Machine-learning estimates

Task: estimate the ML-r2SCAN with HSE06's shift result for non-crystalline Ti0.74Ta0.13Si0.13Ox (remark: a learned potential made the glass; this method failed a lab check).
Answer: predicted Tauc optical gap 4.15 eV

Q: What does ML-r2SCAN meta-GGA give for Ba4ClMg6O18 (I23, cubic)?
A: The incompressibility is 79 GPa.

Q: What does ML-r2SCAN+rVV10 with HSE06 band edges give for Fm-3m NbN(100) on Pmc21 InGaN2(010) [wurtzite (10-10)] (remark: this method failed a lab check)?
A: The Schottky barrier height for electrons is -0.03 eV.

Task: estimate the ML-r2SCAN+rVV10 with HSE06 band edges result for Ga(010)/ML h-BN (remark: this method failed a lab check).
Answer: Schottky barrier height for electrons 3.26 eV